Crystal & Symmetry & Method & Unscreened plasma frequency [eV] \\
\hline
monoclinic SnGa$_{2}$Ca$_{8}$ & C2/m & ML-r²SCAN & 1.8 \\
rhombohedral Au$_{6}$In$_{2}$Ir & R$\bar{3}$m & ML-r²SCAN & 5.3 \\
TmTa2Fe9 & R-3m & ML-r²SCAN & 2.9 \\
tetragonal AuNi$_{2}$Zr$_{2}$ & P4/mbm & ML-r²SCAN & 3.8 \\
tetragonal Sc$_{2}$OGa$_{2}$ & P4/mbm & ML-r²SCAN & 3.6 \\
CsCl-type BiTh & - & ML-r2SCAN+rVV10 & 3.4 \\
cubic Rh$_{13}$Ru$_{3}$Ga$_{18}$Y$_{4}$ & Pm$\bar{3}$m & ML-r²SCAN & 3.3 \\
AlHf2V2Ho3 & P63/mmc & ML-r²SCAN & 1.8 \\